Machine-learning estimates, not calculations

Compound, Space group, Case, Method, Remark, Result
hexagonal La2O3, -, first-neighbour pair formed by Ga occupying one La site and Ge on the La sublattice, ML-predicted HSE06, -, binding energy (positive if they attract) (Ga_La(+1) + Ge_La(+1) → Ga_La–Ge_La(+2)) 0.33 eV
wurtzite GaN, -, Li replacing a Ga atom next to Y substituting for Ga, estimated HSE06, -, binding energy for E_F pinned at mid-gap 0.16 eV
α-Al2O3, -, K interstitial beside Te in place of one O atom, ML-predicted HSE06, shallow levels aren't counted, +3/+2 level relative to the VBM 1.35 eV
"Hf0.5Zr0.5O2 in hafnia's polar orthorhombic form, with Hf and Zr in alternate (001) planes", -, single Mn atom replacing Hf with W on the Hf sublattice as its nearest neighbour, ML-predicted HSE06, -, fixed-charge binding energy (q = +2) 0.18 eV
"SiGe, ordered as zinc blende (the real alloy is random)", -, first-neighbour pair formed by one Li atom in place of a host Si atom and the In-on-Ge substitution, ML-HSE06, -, binding energy for E_F pinned at the conduction band's bottom -0.72 eV
C, Fd-3m, single Ag atom replacing C as a nearest neighbour of substitutional B on the C site, ML-HSE06, -, binding energy (positive if they attract) (Ag_C(+1) + B_C(-1) → Ag_C–B_C(0)) 2.43 eV
α-quartz SiO2, -, P at an O site paired with a vacant Si site, ML-estimated HSE06, -, "complex binding energy, P_O(0) + v_Si(0) → P_O–v_Si(0) 7.64 eV"
HfO2, Pca21, F at a site normally held by O as a nearest neighbour of an interstitial C atom, surrogate HSE06, -, pair binding energy at total charge -5 1.44 eV